Approximate values from a learned model for known or invented materials (not calculations):

[ML-HSE06 with spin–orbit coupling] GaN/In0.25Al0.625Ga0.125N heterojunction, pseudomorphic on InN(10−10) (remark: this method failed a lab check): conduction band offset ΔE_c (positive if lower in GaN) = 0.2 eV
[ML-HSE06 with spin–orbit coupling] In0.4375Al0.5625As0.5P0.5/In0.8125Al0.1875As heterojunction, pseudomorphic on GaSb(001) (remark: this method failed a lab check): conduction band offset ΔE_c (positive if lower in In0.4375Al0.5625As0.5P0.5) = -0.6 eV
[ML-HSE06 with spin–orbit coupling] Si0.375Ge0.625/Si0.875Ge0.125 heterojunction, pseudomorphic on Si0.5Ge0.5(001) (remark: this method failed a lab check): conduction band offset ΔE_c (positive if lower in Si0.375Ge0.625) = -0.4 eV
[ML-HSE06 with spin–orbit coupling] InP/In0.6875Al0.3125P0.5Sb0.5 on InP(001) (remark: this method failed a lab check): conduction band offset ΔE_c (positive if lower in InP) = 0.5 eV
[ML-HSE06 with spin–orbit coupling] In0.5625Ga0.4375As/MgS0.625Se0.375 heterojunction, pseudomorphic on InP(001) (remark: this method failed a lab check): conduction band offset ΔE_c (positive if lower in In0.5625Ga0.4375As) = 1.2 eV
[ML-HSE06 with spin–orbit coupling] Si0.5625Ge0.4375/Si0.96875Ge0.03125 on Ge(110) (remark: this method failed a lab check): conduction band offset ΔE_c (positive if lower in Si0.5625Ge0.4375) = -0.3 eV
[ML-HSE06 with spin–orbit coupling] In0.4375Al0.5625As0.8125P0.1875/Al0.6875Ga0.3125As0.625Sb0.375 heterojunction, pseudomorphic on GaSb(110) (remark: this method failed a lab check): conduction band offset ΔE_c (positive if lower in In0.4375Al0.5625As0.8125P0.1875) = 0.4 eV
[ML-HSE06 with spin–orbit coupling] In0.4375Ga0.5625As/In0.5Al0.5As0.875Sb0.125 heterojunction, pseudomorphic on In0.875Al0.125P(001) (remark: this method failed a lab check): conduction band offset ΔE_c (positive if lower in In0.4375Ga0.5625As) = 0.5 eV
[ML-HSE06 with spin–orbit coupling] In0.4375Al0.5625P0.1875Sb0.8125/In0.1875Al0.8125As0.1875Sb0.8125 on GaSb(001) (remark: this method failed a lab check): conduction band offset ΔE_c (positive if lower in In0.4375Al0.5625P0.1875Sb0.8125) = 0.1 eV
[ML-HSE06 with spin–orbit coupling] MgS/Si0.53125Ge0.46875 heterojunction, pseudomorphic on Si0.75Ge0.25(110) (remark: this method failed a lab check): conduction band offset ΔE_c (positive if lower in MgS) = -0.5 eV
[ML-HSE06 with spin–orbit coupling] Zn0.3125Cd0.6875Se/AlAs0.3125Sb0.6875 on AlAs0.875Sb0.125(001) (remark: this method failed a lab check): conduction band offset ΔE_c (positive if lower in Zn0.3125Cd0.6875Se) = 0.7 eV
[ML-HSE06 with spin–orbit coupling] Zn0.1875Cd0.8125Se/Cd0.0625Mg0.9375Se heterojunction, pseudomorphic on GaAs(001) (remark: this method failed a lab check): conduction band offset ΔE_c (positive if lower in Zn0.1875Cd0.8125Se) = 1.0 eV
[ML-HSE06 with spin–orbit coupling] GaAs/Al0.4375Ga0.5625As0.25Sb0.75 heterojunction, pseudomorphic on InP(001) (remark: this method failed a lab check): conduction band offset ΔE_c (positive if lower in GaAs) = 0.8 eV
[ML-HSE06 with spin–orbit coupling] In0.4375Al0.5625As0.5625P0.4375/Al0.5Ga0.5Sb heterojunction, pseudomorphic on Zn0.625Cd0.375S(001) (remark: this method failed a lab check): conduction band offset ΔE_c (positive if lower in In0.4375Al0.5625As0.5625P0.4375) = -0.2 eV
[ML-HSE06 with spin–orbit coupling] Zn0.75Mg0.25S0.125Se0.875/Zn0.8125Cd0.125Mg0.0625Se heterojunction, pseudomorphic on Zn0.75Cd0.25Se(001) (remark: this method failed a lab check): conduction band offset ΔE_c (positive if lower in Zn0.75Mg0.25S0.125Se0.875) = -0.2 eV
[ML-HSE06 with spin–orbit coupling] Ge/Si0.125Ge0.875 on GaAs(110) (remark: this method failed a lab check): conduction band offset ΔE_c (positive if lower in Ge) = 0.0 eV
[ML-HSE06 with spin–orbit coupling] Al0.6875Ga0.3125As/Hg0.5Zn0.5S0.6875Se0.3125 heterojunction, pseudomorphic on ZnS0.3125Se0.6875(001) (remark: this method failed a lab check): conduction band offset ΔE_c (positive if lower in Al0.6875Ga0.3125As) = -1.1 eV
[ML-HSE06 with spin–orbit coupling] Cd0.3125Mg0.6875S/Cd0.125Mg0.875S heterojunction, pseudomorphic on Ge(110) (remark: this method failed a lab check): conduction band offset ΔE_c (positive if lower in Cd0.3125Mg0.6875S) = 0.3 eV
[ML-HSE06 with spin–orbit coupling] In0.25Al0.75P/Al0.1875Ga0.8125As heterojunction, pseudomorphic on In0.3125Al0.6875P(001) (remark: this method failed a lab check): conduction band offset ΔE_c (positive if lower in In0.25Al0.75P) = 0.3 eV
[ML-HSE06 with spin–orbit coupling] In0.25Ga0.75As0.6875Sb0.3125/GaAs heterojunction, pseudomorphic on InP(001) (remark: this method failed a lab check): conduction band offset ΔE_c (positive if lower in In0.25Ga0.75As0.6875Sb0.3125) = 0.0 eV
[ML-HSE06 with spin–orbit coupling] In0.125Al0.1875Ga0.6875As/In0.5Al0.125Ga0.375As heterojunction, pseudomorphic on GaAs(001) (remark: this method failed a lab check): conduction band offset ΔE_c (positive if lower in In0.125Al0.1875Ga0.6875As) = -0.3 eV
[ML-HSE06 with spin–orbit coupling] In0.1875Ga0.8125N/In0.375Al0.625N on GaN(10−10) (remark: this method failed a lab check): conduction band offset ΔE_c (positive if lower in In0.1875Ga0.8125N) = 0.1 eV
[ML-HSE06 with spin–orbit coupling] Zn0.1875Cd0.8125Te/CdTe heterojunction, pseudomorphic on CdTe(110) (remark: this method failed a lab check): conduction band offset ΔE_c (positive if lower in Zn0.1875Cd0.8125Te) = 0.0 eV
[ML-HSE06 with spin–orbit coupling] In0.3125Al0.6875N/Al0.0625Ga0.9375N heterojunction, pseudomorphic on AlN(0001) (remark: this method failed a lab check): conduction band offset ΔE_c (positive if lower in In0.3125Al0.6875N) = 0.4 eV